Machine-learning estimates for possibly hypothetical materials (not first-principles results).

ML-DFT (r2SCAN) gives an Al<sub>3</sub>Be gate electrode on amorphous Al<sub>2</sub>O<sub>3</sub> (remark: a learned potential made the glass; this method failed a lab check) a WF_eff of 3.65 eV.

ML-HSE06 with spin–orbit coupling predicts that the interface of GaAsSb (Sb fraction 0.75) with Al<sub>0.5625</sub>Ga<sub>0.4375</sub>As<sub>0.0625</sub>Sb<sub>0.9375</sub> (substrate: InAs(001)) (remark: this method failed a lab check) has a valence band offset (first layer relative to the second layer) of 0.22 eV.

ML-r²SCAN and r²SCAN+rVV10 gives C<sub>15</sub>H<sub>23</sub>NO (space group C2, no. 5) a high-frequency dielectric constant of 2.57.

ML-hybrid DFT (HSE06) gives GaBiS (space group I4/mmm, no. 139) an estimated bandgap energy of 0.00 eV.

ML-DFT (r2SCAN) gives the YCu<sub>3</sub>O<sub>6</sub> (11-20) surface (space group P31m, no. 157) a surface energy per unit area of 1.08 J/m^2.

ML-DD-RSH-CAM predicts that Si on P's site in AlP (space group F-43m) (remark: further charges may be stable) has an acceptor level (0/-) above E<sub>v</sub> of 0.97 eV.

an ML model of a learned potential gives melt-quenched amorphous germanium-antimony-tellurium (35 at.% Ge, 32 at.% Sb and 33 at.% Te) a density ρ of 5.67 g/cm^3.

ML-r²SCAN+rVV10 with HSE06 band edges predicts that the fluorite-structured CdF<sub>2</sub>(110)–Co(0001) interface has a Φ<sub>Bn</sub> of 0.65 eV.

ML-r²SCAN with HSE06 band edges predicts that the As self-interstitial in Mg<sub>11</sub>BeSnSi<sub>11</sub>As<sub>24</sub> (space group P1, no. 1) (remark: further charges may be stable) has a donor level (+/0) above E<sub>v</sub> of 0.71 eV.

ML-DFT (r2SCAN) predicts that Pd<sub>2</sub>Al (space group Pnma, no. 62) has an electrical resistivity at 300 K of 11.6 μΩ cm.

ML-r²SCAN+U+rVV10 predicts that the CdO<sub>2</sub> (001) surface (space group I4/mmm, no. 139) has an ionization potential of 5.47 eV.

ML-DFT (r2SCAN) predicts that amorphous Si51Ta25Ge24 oxide (remark: a learned potential made the glass) has a static dielectric constant of 6.48.

ML-DFT (r2SCAN) gives Ti<sub>4</sub>Fe<sub>9</sub>SiSnSbN<sub>2</sub> (space group P-6m2, no. 187) a modulus of rigidity of 79 GPa.

ML-DFT (r2SCAN) gives MoSi<sub>2</sub>N<sub>4</sub> (space group R3m, no. 160) an average lattice thermal conductivity κ<sub>L</sub> at 300 K without isotope scattering (Boltzmann transport equation, r2SCAN) of 164 W/mK.

ML-DFT (r2SCAN) predicts that YRh4Bi (space group F-43m) has an E<sub>form</sub> of -0.40 eV per atom.

ML-r²SCAN+rVV10 with HSE06 band edges gives trigonal SiO<sub>2</sub>(01-11) with a tetragonal TaAs(103) overlayer (remark: this method failed a lab check) a Φ<sub>Bn</sub> of 3.68 eV.

ML-RPBE predicts that the Ni<sub>4</sub>CuGa<sub>3</sub> (110) surface (space group Im-3m, no. 229) has a RPBE adsorption energy of H of -0.37 eV.

ML-DFT (r2SCAN) predicts that the Al(Zr) alloy at 500 K has a grain-boundary segregation free energy ΔG<sub>seg</sub> of -0.45 eV.

ML-r²SCAN with HSE06's shift gives melt-quenched amorphous Hf<sub>30</sub>Te<sub>3.3</sub>O<sub>66.7</sub> (remark: a learned potential made the glass; this method failed a lab check) an estimated E<sub>Tauc</sub> of 4.60 eV.

ML-DFT (r2SCAN) predicts that NiAs on AlGaN2(000-1) has an interfacial energy γ of 1.95 J/m^2.

ML-DFT-PBEsol predicts that Ni5Ge (space group Cmmm) has an electrical resistivity at 300 K of 9.9 μΩ cm.

ML-r²SCAN+rVV10 and HSE06 gives K<sub>2</sub>Sn<sub>2</sub>O<sub>3</sub> (space group P4<sub>2</sub>/nnm, no. 134) a static dielectric constant κ of 9.0.

ML-hybrid DFT (HSE06) gives TaNb<sub>2</sub>V<sub>7</sub>Ga<sub>3</sub>C<sub>5</sub> (space group Pmmn, no. 59) an estimated bandgap energy of 0.00 eV.

ML-DFT (r2SCAN) gives the (111) surface of Sr2Pt4In3 (space group Cmce) a work function Φ of 3.21 eV.

ML-r²SCAN+rVV10 gives the cubic K<sub>2</sub>S(110)/hexagonal WSe<sub>2</sub>(0001) interface (remark: this method failed a lab check) an interfacial work of separation of 0.28 J/m^2.

ML-DFT (r2SCAN) predicts that CuZnPu<sub>2</sub>O<sub>8</sub> (space group Cmmm, no. 65) has an effective mass of electrons of 2.8 m_e.

ML-DFT (r2SCAN) predicts that the (11-2) surface of TiCuSi2 (space group P1) has a surface energy per unit area of 1.66 J/m^2.

ML-DFT (r2SCAN) gives Sr<sub>6</sub>N<sub>2</sub>Se<sub>3</sub> (space group I4, no. 79) a static dielectric constant κ of 17.2.

ML-hybrid DFT (HSE06) gives BaMg2FeH8 (space group P-3m1) an estimated bandgap energy of 3.46 eV.

ML-DFT (r2SCAN) predicts that LaCo2GeP (space group I4mm) has a modulus of rigidity of 71 GPa.

ML-DFT (r2SCAN) predicts that SrCa<sub>3</sub>Ru<sub>4</sub>O<sub>12</sub> (space group Pm, no. 6) has a modulus of rigidity of 80 GPa.

ML-r²SCAN+D3 gives melt-quenched amorphous gallium-germanium-antimony-tellurium (69 at.% Ga, 18 at.% Ge, 6 at.% Sb and 7 at.% Te) (remark: a learned potential made the glass) a ΔE<sub>form</sub> of -0.28 eV per atom.